Estimates from a network trained on simulations (not simulated directly).

Ta3S2(010)/ScGe(001) stack | ML-r2SCAN+rVV10 | CPD 1.25 eV
Pt(111)/B2 HoZn(100) stack, lattice match 4 | ML-r2SCAN+rVV10 | CPD 2.49 eV
Cu3Au(100)/monoclinic MoO2(10-1) stack | ML-r2SCAN+rVV10 | CPD -0.42 eV
YSb(100)/Ta2Si(101) stack | ML-r2SCAN+rVV10 | CPD 0.13 eV
I4/mcm Ta2B(101) on Pm-3m VIr3(100), fit 3 | ML-r2SCAN+rVV10 | CPD -1.43 eV
PtCoO2(0001)/AlB2-type YSi2(10-11) stack | ML-r2SCAN+rVV10 | CPD 1.16 eV
Fd-3m LiZn(100) on Fm-3m TbTe(100) | ML-r2SCAN+rVV10 | CPD 0.12 eV
TaSb2(001)/CuAl(11-2) stack | ML-r2SCAN+rVV10 | CPD -0.66 eV
hexagonal La(0001)/NiSi(111) stack | ML-r2SCAN+rVV10 | CPD -1.29 eV
Nb3B2(100)/AuSn4(001) stack | ML-r2SCAN+rVV10 | CPD -0.60 eV
Tm(0001)/TiSi2(010) (Fddd) stack | ML-r2SCAN+rVV10 | CPD -1.04 eV
Os(0001)/Nb21S8(110) stack, lattice match 2 | ML-r2SCAN+rVV10 | CPD 1.78 eV